Estimates, from a fitted model

Columns: ML-estimated phononic thermal conductivity [W/(m K)]; ML-estimated thermal conductivity [W/(cm K)]; ML-estimated formation enthalpy [eV/atom]; ML-estimated highest optical mode frequency [cm⁻¹]
YbMg2As2, 3.98, 0.0357, -1.07, 270
AgTbGeS4 (space group P21), 1.04, 0.0087, -1.09, 410
ScNiP (space group Pnma, orthorhombic), 10.1, 0.065, -1.26, 380
AlMo6S8 (space group R-3), 4.60, 0.0263, -0.82, 470
MgZn2Sb2, 1.54, 0.0204, -0.27, 210
Cd4As2Br2.97Cl0.03, 1.00, 0.0081, -0.62, 230
DyHo$_{4}$GaS$_{9}$, 1.53, 0.0113, -2.08, 380
MgCu$_{2}$Te$_{2}$, 1.10, 0.0111, -0.48, 250
BaCu$_{2}$Sc$_{2}$, 2.75, 0.078, -0.15, 220
CaMg$_{2}$Pb$_{2}$, 2.54, 0.213, -0.40, 220
YZrCuSi2Sb2, 4.63, 0.147, -0.69, 340
Ba3InSb3, 0.74, 0.0077, -1.02, 160
La$_{0.8811}$Ce$_{0.0089}$Fe$_{4}$Sb$_{12.02}$, 1.50, 0.0185, -0.22, 250
Te$_{3}$Cu$_{4}$Sn$_{4}$, 1.57, 0.253, -0.14, 180
FeCoSb$_{6}$, 3.76, 0.0338, -0.12, 270
Cr2SbP, 9.2, 0.068, -0.29, 380
Cu$_{3}$BTe$_{4}$, 5.2, 0.118, -0.07, 540
FeNi$_{2}$, 23.0, 1.31, -0.08, 280
Tb5Co2In4, 3.39, 0.056, -0.52, 200
GaGeTe$_{3}$, 1.37, 0.0104, -0.27, 300
Y$_{2}$Te$_{4}$Rh, 1.72, 0.0152, -1.22, 210
YbBi$_{0.4}$Sb$_{1.6}$Pt$_{2}$ (space group P$\bar{3}$m1, trigonal), 1.81, 0.107, -0.84, 200
MnCrSi, 10.1, 0.064, -0.36, 430
LuSeBr, 3.12, 0.0281, -2.06, 210